Surrogate-model predictions

| Formula | Functional | Remark | Work of separation [J/m²] |
|---|---|---|---|
| ZrB<sub>2</sub>(10-11) on a cubic TaN(100) substrate | ML-r²SCAN+rVV10 | - | 3.13 |
| Tm(10-11) on a ZrRu(100) substrate | ML-r²SCAN+rVV10 | - | 4.17 |
| Ba(110) on Ta2C(0001) (anti-CdI2 structure) | ML-r²SCAN+rVV10 | this method has passed no lab check, and failed one on pairs that react | 1.88 |
| Fm-3m Al(100) on I4/m Ti5Se4(110) | ML-r²SCAN+rVV10 | - | 1.15 |
| HfIr<sub>3</sub>(110) on a MgF<sub>2</sub>(101) substrate | ML-r²SCAN+rVV10 | this method failed a lab check: work of separation | 1.06 |
| InAs(111)A on an AlSb(111)A substrate | ML-r²SCAN+rVV10 | - | 1.51 |
| CaCd<sub>2</sub>As<sub>2</sub>(10-11) on an OsP<sub>2</sub>(101) substrate | ML-r²SCAN+rVV10 | - | 1.03 |
| NbO(110) on a tetragonal GeO<sub>2</sub>(110) substrate | ML-r²SCAN+rVV10 | this method failed a lab check: work of separation | 1.94 |
| CdSiAs<sub>2</sub>(110) on a Sr<sub>2</sub>Sn(001) substrate | ML-r²SCAN+rVV10 | - | 1.14 |
| SmRh(100) on a BaAg<sub>2</sub>(011) substrate | ML-r²SCAN+rVV10 | - | 2.06 |
| LiZn(111) on a TiGa<sub>3</sub>(112) substrate | ML-r²SCAN+rVV10 | - | 1.63 |
| CoGe<sub>2</sub>(110) on a SrPd<sub>5</sub>(10-10) substrate | ML-r²SCAN+rVV10 | - | 3.55 |
| W<sub>2</sub>B(101) on a WTe<sub>2</sub>(001) substrate | ML-r²SCAN+rVV10 | - | 1.47 |
| Zn<sub>2</sub>SnO<sub>4</sub>(101) [spinel (111)] on a 6H SiC(0001)B substrate | ML-r²SCAN+rVV10 | - | 3.12 |
| SrHg(100) on a Ni<sub>3</sub>P(110) substrate | ML-r²SCAN+rVV10 | - | 2.23 |
| Im-3m Cs(110) on P4/nmm CuMnAs(001) | ML-r²SCAN+rVV10 | - | 0.94 |